# Learned estimates of DFT results for materials that may not exist (not calculations)

ML-r2SCAN, averaged at 300 K, over all directions run on Ca3Al2Ge3O12 (P3m1) finished: mean hole effective mass m_h* = 5.4 m0
ML-r2SCAN+U run on Mg4CoO5 (P-1, #2) finished: effective mass of holes = 8.0 m0
ML-r2SCAN+rVV10 run on BaGa2Te4 (P4/nbm, #125) finished: effective mass of holes = 0.67 m0
ML-r2SCAN+U run on Ca2Mn(AlO3)2 (P-1) finished: effective mass of holes = 11.4 m0
ML-r2SCAN+rVV10 run on C8H16I2Br2OPtS (P-1, #2) finished: effective mass of holes = 7.6 m0
ML-r2SCAN+rVV10 run on CaLaAgTeO2 (Cmcm) finished: effective mass of holes = 0.59 m0
ML-r2SCAN run on CePu2O6 (P-3m1) finished: effective mass of holes = 3.9 m0
ML-r2SCAN+U+rVV10 run on BiMnNbO5 (P-1, #2) finished: effective mass of holes = 10.2 m0
ML-r2SCAN+rVV10 run on KSO2Cl (Pmmn) finished: effective mass of holes = 1.24 m0
ML-r2SCAN+rVV10 run on NaSbSe2 (P21/c, #14) finished: effective mass of holes = 0.69 m0
ML-r2SCAN+rVV10 run on Ba2GeS4 (P21/c, #14) finished: effective mass of holes = 1.72 m0
ML-r2SCAN run on Y7Nb3W4O30 (P-1, #2) finished: effective mass of holes = 7.7 m0
ML-r2SCAN run on BiSbSeS2 (Pnma, #62) finished: effective mass of holes = 1.19 m0
ML-r2SCAN+rVV10 run on MnZnCdCl6 (Cmc21, #36) finished: effective mass of holes = 5.0 m0
ML-r2SCAN+rVV10 run on Tl2PtMgCl6 (R-3, #148) finished: effective mass of holes = 1.83 m0
ML-r2SCAN run on Sr15Mg5P6S4O45 (Fdd2, #43) finished: effective mass of holes = 10.1 m0